compound, space group, method, surface energy [J/m2]
MoRe2B (130), Cmcm, ML-r²SCAN, 3.39
KCrO2F (103), P4/mmm, ML-r²SCAN, 0.51